# Estimates from a network trained on simulations for real and hypothetical materials (not calculations)

Crystal	Symmetry	System	Functional	Remark	Result
amorphous Ni75Si22Sr3 oxide	-	-	ML-r²SCAN	a learned potential made the glass	static dielectric constant 9.8
RuAl(111) grown on GeSb₂Te₄(0001)	-	-	ML-r²SCAN+rVV10	this method failed a lab check	work of separation 2.67 J/m²
Mg3P2	Ia-3	(111) surface	ML-r²SCAN	-	ionization energy 4.48 eV
1L-ZrS₃ on a Nb(110) electrode	-	-	ML-r²SCAN+rVV10	-	unrelaxed work of separation 5.96 J/m²